Machine-learning estimates, not calculations

We ran estimated DFT-HSE06 on the Hf self-interstitial adjacent to the O self-interstitial (Hfᵢ–Oᵢ) in monoclinic HfO₂ (remark: shallow levels aren't counted) and found that its (4+/2+) defect level above the top of the valence band is 1.28 eV.